formula; symmetry; system; theory; remark; result
In0.0625Ga0.9375As0.875Sb0.125/ZnSSe (Se fraction 0.5625) heterostructure (substrate: GaAs(110)); -; -; ML-HSE06 with spin–orbit coupling; this method failed a lab check; conduction band offset (ZnS0.4375Se0.5625 relative to In0.0625Ga0.9375As0.875Sb0.125) 0.07 eV
a-HfSiO4 with a crystalline NiRh metal gate; -; -; ML-r2SCAN; a learned potential made the glass; unrelaxed work of separation 0.87 J m-2
2L-HgSbSe3; -; -; ML-r²SCAN+rVV10; this method failed a lab check; interfacial work of separation 0.366 J m-2
CaPd4CuGa2; #166; -; ML-r2SCAN; -; ΔE_f -0.57 eV per atom
Ca5Cu2Ga; I4/mcm; -; ML-r²SCAN, quasi-harmonic to first order; -; r2SCAN-calculated average linear thermal expansivity at T = 300 K 18.4 10⁻⁶/K
film of VNi2Ga on GaSb (110); -; -; ML-r²SCAN with HSE06 band edges; this method failed a lab check; Schottky barrier height for electrons 0.21 eV
film of TiFe on H-terminated diamond (111); -; -; ML-r²SCAN with HSE06 band edges; this method failed a lab check; Schottky barrier height for electrons 4.41 eV
BaMgBi4O8; #14; -; ML-r²SCAN+rVV10; -; r2SCAN-BTE orientationally averaged lattice thermal conductivity at 300 K in the isotopically pure limit 1.21 W m⁻¹ K⁻¹
CuNb2Se4; #156; (11-20) facet; ML-r2SCAN; -; hydrogen adsorption energy calculated with the r²SCAN functional -0.38 eV
BaMnSc2S5; #14; -; ML-r2SCAN; -; electron effective mass m* 1.26 m₀
amorphous Si22.2Sr7.5Ti6.1O64.2; -; -; ML-r2SCAN; a learned potential made the glass; predicted band gap (tail states included) 3.34 eV
amorphous GeSiTe (atomic ratio Ge:Si:Te = 42:22:36); -; -; ML-r²SCAN+rVV10; a learned potential made the glass; density 4.85 g cm⁻³